Estimates, from a fitted model

Columns: ML-estimated static dielectric constant; ML-estimated bandgap [eV]; ML-estimated polycrystalline bulk modulus [GPa]; ML-estimated average volume per atom [Å^3]
PbSe6SrTi2 is 53 0.68 41.5 24.9
lanthanum dysprosium oxide is 27.6 5.45 145 15.28
CaSr2Ge2O7 is 10.4 5.23 86 15.15
MgH4Cl2S2 [Immm, orthorhombic] is 6.4 5.51 15.6 17.05
Nb2MgCa3O9 [P-3m1, trigonal] is 29.6 3.96 142 12.02
Ti1.5Hf0.5O4 is 37.3 3.30 178 10.82
barium cuprate is 14.4 1.38 85 16.12
SnSr3Ba3S8 is 12.6 2.86 43.6 27.9
TbScH14C2Se3O14 is 6.7 4.27 29.9 10.96
Al7SiO10 is 8.5 6.83 186 10.16
Li0.05Ti0.02Ni0.93O0.92Se0.08 is 11.8 3.00 177 9.78
Li7Si6ClO18 is 5.8 7.34 71 11.71
SbB3I6 is 6.6 2.17 13.6 33.9
SmZn2GaAs2O2 is 21.8 1.66 84 17.10
Nb2Er2Ba3N2O8 is 39.9 2.39 132 15.05
TiErSbO6 is 19.1 3.33 162 12.18
BaHOCl is 9.4 6.44 36.7 18.80
Ba2Mg0.9WZn0.1O6 [Fm-3m] is 18.6 3.65 136 13.32
Mg1.8Fe0.11Cu0.11SiO4 [Pnma, orthorhombic] is 7.2 4.36 137 10.48
Eu2MnNiO6 is 18.9 1.46 170 11.06
Sc2YbS4Br is 13.7 1.93 51 22.5
Be0.61Mg0.39O is 8.7 8.96 185 8.01
CrAl4SmBaS10 is 13.1 2.12 50 22.0
Sr3CaTa2O9 is 25.8 4.61 126 13.98
HfCaGe2O7 [C2] is 11.4 5.46 129 12.99
Y2Zr2TiGa4O15 is 24.0 3.88 159 11.81
TaFeO2F4 is 10.9 3.05 43.2 13.96
AlY3O6 is 12.4 6.27 157 13.15
Sr2B5BrO9 is 7.6 6.15 70 12.32
Li6SrS4 is 9.1 4.09 43.4 17.64
ZnTa2Ca3O9 is 29.4 4.54 150 12.14
La0.7Ho0.25Eu0.05Al0.95Ga0.05O3 is 22.8 5.88 192 10.91